Estimates, from a fitted model

# ML-estimated compression modulus [GPa]
BaSc2Tb2O7: 145
diphosphorus trisulfide (R-3m): 13.6
Ni0.2Zr0.8: 101
PbAuO2Br: 52
VPRu: 221
Dy0.5Tm0.5: 43.3
MoFe: 246
SbSe: 39.8
Sr4Hf2ZnN6: 100
Hf3VRu8: 246
HfScHSe4: 42.9
Ni0.1Pd0.9Te2 (P-3m1): 63
Ru(WO4)2: 113
lutetium oxyfluoride: 147
Ni3In4: 107
GdPd4Al: 139